Output of a DFT surrogate for real and hypothetical materials (not simulated directly)

ML-r2SCAN+rVV10 predicts that antifluorite Na₂Te(110) on antifluorite Na₂Te(111) (remark: this method failed a lab check) has a work of separation (WoS) of 0.39 J/m².

ML-r2SCAN, without spin-orbit coupling, over all directions gives tetragonal Zn₂GeTiN₄ in I4̄, No. 82 a me* of 0.84 m0.